Estimates from a network trained on simulations for materials that may not exist (not calculations)

Sr3ScIrO6 in P21/c by ML-r²SCAN → hole mass 3.8 m_e
Rb$_{2}$NiCdH$_{6}$ in P-4b2 by ML-r²SCAN → hole mass 1.67 m_e
K5(O2)Br3 in P4/mbm by ML-r2SCAN+rVV10 → hole mass 6.6 m_e
CsK$_{2}$AcI$_{6}$ in R3 by ML-r2SCAN+rVV10 → hole mass 7.7 m_e
C$_{7}$H$_{12}$ClCuN$_{5}$O$_{6}$ in P-1 by ML-r2SCAN+rVV10 → hole mass 21.8 m_e
Sr$_{4}$Si$_{2}$O$_{7}$F$_{2}$ in P2$_{1}$/c by ML-r²SCAN → hole mass 10.8 m_e
Y$_{3}$Si$_{2}$O$_{6}$H$_{5}$ in C2/m by ML-r²SCAN → hole mass 2.09 m_e
C$_{8}$H$_{16}$O$_{5}$Sn in C2/c by ML-r²SCAN → hole mass 6.7 m_e
Ge$_{18}$H$_{10}$S$_{2}$ in P2$_{1}$/c by ML-r2SCAN+rVV10 → hole mass 0.53 m_e
Hf$_{3}$Mn$_{7}$Ge$_{4}$Se$_{12}$S$_{8}$ in P-1 by ML-r²SCAN → hole mass 2.84 m_e
C$_{8}$H$_{36}$N$_{4}$O$_{16}$P$_{4}$ in P-1 by ML-r2SCAN+rVV10 → hole mass 14.1 m_e
Ra2Zn2O2TeSe in P3m1 by ML-r²SCAN → hole mass 0.71 m_e
PbC$_{4}$O$_{6}$ in Pnma by ML-r²SCAN → hole mass 2.84 m_e
SrCaPd$_{4}$F$_{16}$ in Pm by ML-r²SCAN → hole mass 5.1 m_e
CsSnSbF$_{6}$ in P1 by ML-r²SCAN → hole mass 5.2 m_e
Fr$_{2}$NaAcCl$_{6}$ in Fm-3m by ML-r2SCAN+rVV10 → hole mass 2.76 m_e